Machine-learned estimates follow: all values approximate what the named method would give, and none is a calculation or measurement. Some random noise has been added.

The short answer is that the estimated DFT-r2SCAN relaxed interfacial work of separation for Na(110) on polar orthorhombic hafnia-structured ZrO2(210) with O at 0.89 monolayer coverage where the two meet (remark: not checked against measurements) is about 0.6 J m-2.
In this work, the work of separation for the Pt(111)-on-CaF2(111) interface carrying 1.0e15 Al atoms per square centimetre (remark: this method failed a lab check: a work of adhesion's change between two substrates) at the estimated r²SCAN+rVV10 level is about 0.3 J m-2.
With estimated r²SCAN+rVV10, the relaxed work of separation (impurity left on the energetically preferred surface) for the Au(111)/NbSi2(11-21) stack with 2.6 atoms of S per square nanometre between the layers (remark: this method has passed no lab check, and failed one on pairs that react) is 1.6 J m-2.
Within estimated DFT-HSE06, the binding energy (positive if they attract) (between neutral defects) for B$_{\mathrm{Mg}}$-Au$_{\mathrm{i}}$ in B1 magnesium monoxide comes to 6.69 eV.
The estimated DFT-r2SCAN value of the bulk-to-interface segregation energy for the CaSi (CrB type)/SiGe(001) interface with an interstitial Cl atom (remark: an idealized interface) is about -4.5 eV.
The binding energy (positive if they attract) (between neutral defects) that estimated DFT-HSE06 assigns to the selenium–tungsten complex (Se_{P}–W_{In}) in InP is about -0.1 eV.
The estimated DFT-r2SCAN prediction for the impurity-modified work of separation of Cu(111) in contact with MoB2(10-14) across an interface containing N at 0.42 monolayer coverage (remark: not checked against measurements) is 1.62 J m-2.
For the relaxed separation energy per unit area for an interface holding 1.0e15 Mg atoms per square centimetre between Ag(001) and corundum-structured In2O3(0001) (remark: this method failed a lab check: a work of adhesion's change between two substrates), the estimated r²SCAN+rVV10 value is 1.9 J m-2.
With estimated DFT-HSE06, the pairing energy for neutral defects (energy released on pairing) for a defect pair of a phosphorus dopant on an oxygen site and hafnium in an interstitial position in rutile SnO2 (P42/mnm) is about 2.6 eV.
Estimated DFT-HSE06 | As on Sb's site next to interstitial Ag in zinc-blende GaSb (F-43m) | association energy (> 0 is attractive) for neutral pair from neutral constituents | 0.4 eV
Within the estimated DFT-r2SCAN approximation, the solute segregation energy (energy with the dopant at its preferred interface site less that with it in the semiconductor) for an interface between Mo and Si(001) containing a substitutional Sb atom (remark: an idealized interface) takes the value -0.31 eV.
The table lists the estimated DFT-HSE06 interstitial trapping energy (energy before capture minus energy after, neutral charge states throughout) for the complex formed when vanadium at an interstitial site joins a cluster of three Zn substituted next to a vacancy in diamond cubic Si (Fd-3m) as about 2.0 eV.
Estimated DFT-r2SCAN puts the segregation energy per dopant atom for an interface between Pt2Si (ThH2 type) and SiGe(110) containing F at an interstitial site (remark: an idealized interface) at -0.2 eV.
The table lists the estimated DFT-HSE06 binding energy (positive if they attract) (between neutral defects) for Ni on Si's site next to Zr on Hf's site in HfSiO4 (I41/amd) as 0.8 eV.
What does estimated DFT-r2SCAN give for the interfacial work of separation (both surfaces relaxed, impurity retained by the one that binds it more strongly) of NiAl(110) in contact with WB(110) across an interface containing 12.5 atoms of C per square nanometre (remark: not checked against measurements)? about 1.9 J m-2.
Q: What is the estimated DFT-r2SCAN relaxed interfacial work of separation for a layer of Os(0001) on a substrate of W-terminated WC(0001) with 12.5 F atoms per square nanometre sandwiched between them (remark: not checked against measurements)? A: 0.4 J m-2.
Q: What is the estimated r²SCAN+rVV10 relaxed separation work for the Bi(0001)/B-terminated HfB2(0001) boundary decorated with 10.9 atoms/nm² of Mn (remark: this method has passed no lab check, and failed one on pairs that react)? A: about 2.03 J m-2.
Method: estimated DFT-HSE06; property: pair binding energy (energy cost of separating the pair) for neutral pair from neutral constituents; structure: the Al_Ge–Fe_Si complex in zinc blende SiGe (F-43m, no. 216, ordered mixed crystal); value: 0.16 eV.
